# Learned estimates of DFT results for possibly hypothetical materials

| Formula | Symmetry | Theory | Estimated lowest direct bandgap [eV] |
|---|---|---|---|
| Ti2Co2BiSb | Pm | ML-r2SCANh | 1.53 |
| KMg2GaS4 | I-42m | ML-DFT (r2SCAN) | 3.65 |